Estimates, from a fitted model

# ML-estimated Debye characteristic temperature [kelvins]; ML-estimated formation enthalpy [eV per atom]
SbHfNi 284, -0.67
Mg2P0.72Ru0.5Ir4.5Si2 323, -0.68
DySiW2C 350, -0.44
LaSb12Au4 [Im-3] 197, -0.21
V0.95Cr0.05 [Im-3m] 398, -0.03
LaAuNi 180, -0.55
Sr3NaPtO6 [R-3c] 379, -2.31
CuGe 330, 0.00
HfNbCo 266, -0.28
HfTaTi 174, -0.04
TlSeO3F 168, -1.08
Ti1.31Ir0.69 334, -0.68
CoGe2 397, -0.14
Sr2Si2O7 485, -3.31
Nb0.25V0.75 329, -0.07
Co6Mo6Si 461, -0.17
Fe3Lu12Pb2 194, -0.33
K0.88Nb3O0.41N3.59 472, -1.25
Hf0.12Fe2.92Ge1.02Te1.88 215, -0.19
Pd5P2 230, -0.53
LiGdZnTe3 188, -1.14
HoCu10.15Ga1.85 318, -0.18
CaNiAs 308, -0.87
EuTlP4 219, -0.56
PrNi0.7584V0.0316Bi1.98 184, -0.64
La2B10Cl6O27 339, -1.65
GeCoP 509, -0.34
Eu3Bi4Ga3 169, -0.70
Yb5ZnSiGe12 281, -0.48
Os2As 330, 0.05
V2NIn 391, -0.67
Ti2MgN 586, -1.01